Machine-learning estimates, not calculations

At the ML-predicted HSE06 level, beryllium at a zirconium site paired with an extra, interstitial beryllium atom in Hf0.5Zr0.5O2 in hafnia's polar orthorhombic form, with Hf and Zr in alternate (001) planes shows a binding energy (positive if they attract) (Fermi level at mid-gap) of 2.18 eV. At the ML-predicted HSE06 level, interstitial Ni next to interstitial Ni in hexagonal GaN shows a neutral binding energy of 0.4 eV. According to ML-predicted HSE06, a single Ag atom replacing Hf next to Be at an interstitial site in monoclinic HfO2 has an energy gain upon Ag_Hf(-2) + Be_i(+2) → Ag_Hf–Be_i(0) of 1.91 eV. At the surrogate HSE06 level, Be at an interstitial site paired with P on the Zr sublattice at nearest-neighbour distance in monoclinic ZrO2 (P21/c) shows a binding energy (positive if they attract) (P_Zr(+1) + Be_i(+2) → P_Zr–Be_i(+3)) of 0.68 eV.